Machine-learning estimates, not calculations

With ML-HSE06, we obtain for a nearest-neighbor pair of W replacing a Ga atom and substitutional Na on the Ga sublattice in wurtzite GaN a binding energy (positive if they attract) (Fermi level at the conduction band's bottom) of 0.92 eV.

Calculations on the Hf_W-Li_i pair in bulk 2H-WSe2 with ML-predicted HSE06 yield a neutral complex dissociation energy of 1.77 eV.

Calculations on Sr on the Si sublattice as a nearest neighbour of one Sn atom in place of a host Si atom in alpha-quartz SiO2 with surrogate HSE06 (remark: shallow levels aren't counted) yield a transition level above valence band (+1/0) of 1.1 eV.

Calculations on a complex of a single O interstitial and the Li-on-Al substitution at nearest-neighbour separation in alpha-Al2O3 with ML-predicted HSE06 (remark: shallow levels aren't counted) yield a -2/-4 ionization level above the VBM of 5.02 eV.

With ML-estimated HSE06, we obtain for the 1NN complex of Si on the La sublattice with N on the O sublattice in hexagonal La2O3 (remark: shallow levels aren't counted) a transition level below conduction band (+8/+6) of 4.8 eV.

With surrogate HSE06, we obtain for a P_Si substitution beside a Bi atom occupying a C site in 4H-SiC a binding energy evaluated at mid-gap of -0.12 eV.

Calculations on Mg migration by the vacancy mechanism in TiSi2 (space group Fddd) (C54, on Si's site, paired with a vacancy of Si) with ML-r2SCAN yield a migration barrier of 1.34 eV.

With ML-predicted HSE06, we obtain for a single F interstitial as a nearest neighbour of a single B atom replacing C in C (space group Fd-3m) a pair binding energy for a Fermi level at mid-gap of -1.4 eV.

With ML-predicted HSE06, we obtain for Sc on Zr's site next to Ti on Hf's site in HfZrO4 (space group Pc) (an ordered alloy) (remark: shallow levels aren't counted) a +1/0 thermodynamic level below the CBM of 4.97 eV.

Calculations on Be at a site normally held by Ga in the first coordination shell of F at a site normally held by As in zinc-blende GaAs (space group F-43m) with ML-HSE06 yield a binding energy for Be_Ga(-1) + F_As(0) → Be_Ga–F_As(-1) of 0.52 eV.

With estimated HSE06, we obtain for Ca on Ga's site next to interstitial Cl in beta-Ga2O3 (space group C2/m) (remark: shallow levels aren't counted) a 0/-1 thermodynamic level (from VBM) of 3.15 eV.

With surrogate HSE06, we obtain for interstitial Sn adjacent to the Si_Sn substitutional defect in α-SnO (space group P4/nmm) a pair binding energy at total charge +2 of 0.87 eV.

Calculations on Na substituting for B beside Al replacing a B atom in h-BN with surrogate HSE06 (remark: shallow levels aren't counted) yield a ε(-1/-2) referenced to the valence band edge of 2.95 eV.

With surrogate HSE06, we obtain for lanthanum on the hafnium site next to a magnesium atom occupying a silicon site in HfSiO4 (space group I41/amd) a binding energy of the complex formed via La_Hf(-1) + Mg_Si(-1) → La_Hf–Mg_Si(-2) of -0.12 eV.

With ML-estimated HSE06, we obtain for an empty Hf lattice site in the first coordination shell of an empty Hf lattice site in monoclinic HfO2 (remark: shallow levels aren't counted) a E_C − ε(-3/-4) of 3.43 eV.

With estimated HSE06, we obtain for the nearest-neighbour pair of Nb at a site normally held by Be and one Cl atom in an interstitial position in wurtzite BeO (remark: shallow levels aren't counted) a ε(-2/-4) referenced to the valence band edge of 9.17 eV.